ML estimates (not simulated directly)

When Zn2SnGeN4 [I-4, no. 82] is calculated with ML-r2SCAN meta-GGA (remark: without LO-TO splitting), the top optical phonon is 716 cm⁻¹.
We ran ML-r2SCAN meta-GGA on C10H16O2 [Cc] (remark: without LO-TO splitting) and found that its top optical phonon is 3151 cm⁻¹.
When Ca3HBr3 [Pm-3m, no. 221] is calculated with ML-r2SCAN+rVV10 (remark: without LO-TO splitting), the top optical phonon is 639 cm⁻¹.
When Sn3O(PO4)3 [P21/m] is calculated with ML-r2SCAN meta-GGA (remark: without LO-TO splitting), the top optical phonon is 1196 cm⁻¹.
We ran ML-r2SCAN+U on Sr3CuNiO6 [R-3c] (remark: without LO-TO splitting) and found that its top optical phonon is 579 cm⁻¹.
When Tm2O2Te [I4/mmm, no. 139] is calculated with ML-r2SCAN meta-GGA (remark: without LO-TO splitting), the top optical phonon is 533 cm⁻¹.
We ran ML-r2SCAN+U on NaPaO3 [Pm-3m] (remark: without LO-TO splitting) and found that its top optical phonon is 477 cm⁻¹.
When K2Ca3Si3O10 [C2/c] is calculated with ML-r2SCAN meta-GGA (remark: without LO-TO splitting), the top optical phonon is 1049 cm⁻¹.
When Ca12As3PF12 [Pm-3m, no. 221] is calculated with ML-r2SCAN meta-GGA (remark: without LO-TO splitting), the top optical phonon is 388 cm⁻¹.
When KZn4As3 [R-3m] is calculated with ML-r2SCAN+rVV10 (remark: without LO-TO splitting), the top optical phonon is 240 cm⁻¹.
When Cu2ZnMnS4 [I-42m] is calculated with ML-r2SCAN+rVV10 (remark: without LO-TO splitting), the top optical phonon is 350 cm⁻¹.
When Sr3Li8Ca3O10 [R-3m, no. 166] is calculated with ML-r2SCAN meta-GGA (remark: without LO-TO splitting), the top optical phonon is 640 cm⁻¹.